| formula | space group | case | method | remark | result |
|---|---|---|---|---|---|
| F in Cu at 400 K | - | - | ML-r2SCAN meta-GGA | - | free energy of grain boundary segregation -1.0 eV |
| CsScTi15O32 | #25 | - | ML-B3LYP | - | electronic contribution to the dielectric constant 4.0 |
| Hf2Sc2Co3Ni3Sn4 | R3m | - | ML-r2SCAN meta-GGA | - | shear modulus 74 GPa |
| ordered TiSiGeMo0.5W0.5 | #164 | - | ML-r2SCAN meta-GGA | - | intraband plasma frequency 3.2 eV |
| SrSiF6 | #148 | (0001) slab, from the bulk band edges | ML-HSE06 hybrid DFT | - | VBM depth below vacuum 10.9 eV |
| amorphous titanium tantalum tellurium oxide (Ti0.74Ta0.13Te0.13O2.065) | - | - | ML-r2SCAN+rVV10 | a learned potential made the glass | mass density ρm 4.8 g cm⁻³ |
| a-Hf0.8Al0.2O1.38N0.35/InSb insulator-semiconductor interface | - | - | ML-r2SCAN with hybrid band edges | a learned potential made the glass; this method failed a lab check | ΔEc (barrier for electrons) 2.9 eV |
| tetragonal Pd4Se(001)/cubic CaS(100) contact | - | - | ML-r2SCAN+rVV10 with HSE06 band edges | this method failed a lab check | n-type SBH 1.4 eV |